Estimated by a model fitted to DFT

Calculations on orthorhombic Sr2Nb2O7(010)/cubic SrZrO3(100) with ML-estimated r2SCAN+rVV10 yield a W_sep of 1.15 J m⁻². Calculations on Pm-3m FeNi3(111) on P4/mbm Nb3B2(110) with ML-estimated r2SCAN+rVV10 yield a W_sep of 4.59 J m⁻². Calculations on Pnma Co2Si(100) on C2/m Hf2Te(100) with ML-estimated r2SCAN+rVV10 yield a W_sep of 3.26 J m⁻². Calculations on monoclinic CuAl(001)/orthorhombic Rh2S3(100) with ML-estimated r2SCAN+rVV10 (remark: this method failed a lab check: work of separation) yield a W_sep of 1.96 J m⁻². Calculations on hexagonal Co(10-10)/tetragonal KrF2(101) with ML-estimated r2SCAN+rVV10 (remark: this method failed a lab check: work of separation) yield a W_sep of 3.3 J m⁻². With ML-estimated r2SCAN+rVV10, we obtain for body-centered cubic Ag3PO4(110)/orthorhombic Sc2Te3(001) a W_sep of 1.18 J m⁻². Calculations on Pm-3m VTc(100) on Fm-3m PbTe(110) with ML-estimated r2SCAN+rVV10 (remark: this method failed a lab check: work of separation) yield a W_sep of 2.22 J m⁻². Calculations on orthorhombic CsCuO(100)/monoclinic TaON(100) with ML-estimated r2SCAN+rVV10 yield a W_sep of 0.74 J m⁻². With ML-estimated r2SCAN+rVV10, we obtain for face-centered cubic Al(110)/cubic ScPd3(111) a W_sep of 3.12 J m⁻². Calculations on orthorhombic YSi(010)/cubic PbTiO3(110) with ML-estimated r2SCAN+rVV10 (remark: this method failed a lab check: work of separation) yield a W_sep of 1.99 J m⁻². With ML-estimated r2SCAN+rVV10, we obtain for NaCl-type InTe(111)/hexagonal K3P(0001) (remark: this method failed a lab check: work of separation) a W_sep of 0.65 J m⁻². With ML-estimated r2SCAN+rVV10, we obtain for Fm-3m ScSb(100) on P42/mnm IrO2(100) a W_sep of 3.18 J m⁻². With ML-estimated r2SCAN+rVV10, we obtain for Ga(010) on Li2CO3(001) (zabuyelite structure) (remark: this method failed a lab check: a work of adhesion's change between two substrates) a W_sep of 0.28 J m⁻². With ML-estimated r2SCAN+rVV10, we obtain for tetragonal Ti4O5(101)/hexagonal WSe2(0001) (remark: this method failed a lab check: work of separation) a W_sep of 1.07 J m⁻². With ML-estimated r2SCAN+rVV10, we obtain for rhombohedral PdCoO2(01-12)/cubic Laves phase LuIr2(111) a W_sep of 3.19 J m⁻². With ML-estimated r2SCAN+rVV10, we obtain for hexagonal Zr5Al3C(10-10)/cubic NbO(100) a W_sep of 3.26 J m⁻².